Q: What does ML-DFT-r2SCAN give for the (001) surface of Li2BaCd4 (I4/mmm)?
A: The surface formation energy is 0.56 J m-2.

Task: estimate the ML-vdW-DF3-opt2 result for the (301) surface plane of Y$_{3}$Sb$_{2}$ (No. 139).
Answer: surface formation energy 0.91 J m-2